At the ML-r2SCAN+rVV10 level, BaYAg3SeS3 [P2, No. 3] shows a phonon free energy F_ph(600 K) of -206 meV/atom.
According to ML-DFT (r2SCAN), Hf3InB [Pm-3m, No. 221] has a phonon free energy F_ph(600 K) of -156 meV/atom.
According to ML-r2SCAN+rVV10, CuNiH16C10SeN10 [P-1] has a phonon free energy F_ph(600 K) of 110 meV/atom.
According to ML-DFT (r2SCAN), Sr2Fe2O7 [Fd-3m, No. 227] has a phonon free energy F_ph(600 K) of -66 meV/atom.
According to ML-r2SCAN+rVV10, Zn2Cr7P7Se29S [P312, No. 149] has a phonon free energy F_ph(600 K) of -151 meV/atom.
According to ML-r2SCAN+rVV10, Ni2CdSnTeSe3 [Cm, No. 8] has a phonon free energy F_ph(600 K) of -198 meV/atom.
According to ML-DFT (r2SCAN), La2LuVSi6 [P2_1/c, No. 14] has a phonon free energy F_ph(600 K) of -118 meV/atom.
According to ML-DFT (r2SCAN), TiMnP [Pnma, No. 62] has a phonon free energy F_ph(600 K) of -70 meV/atom.